| formula | space group | method | remark | minimum lattice thermal conductivity κ_min [W m⁻¹ K⁻¹] |
|---|---|---|---|---|
| AlMn₃Na₆F₁₅ | P2₁/c | ML-DFT-r2SCAN | - | 1.2 |
| BaAg3Au2 | P6/mmm | ML-DFT-r2SCAN | probably metallic, and in good metals electrons carry most of the heat | 0.42 |
| SnInPd₃ | Pmmn | ML-DFT-r2SCAN | probably metallic, and in good metals electrons carry most of the heat | 0.62 |
| ZnPd₄La₂As₃ | P4̄m2 | ML-DFT-r2SCAN | probably metallic, and in good metals electrons carry most of the heat | 0.64 |